Learned estimates of DFT results for known or invented materials

Q: What does ML-r2SCAN+rVV10 with HSE06 band edges give for Li(110) on top of MgTiO3(10−14)?
A: The Schottky barrier Φ_n is 0.55 eV.

Q: What does ML-r²SCAN give for a neutral Pt vacancy defect (Vac_Pt) in ZrNi9Pt2 (space group R-3m) (Pt-rich)?
A: The ΔE_f is 1.95 eV.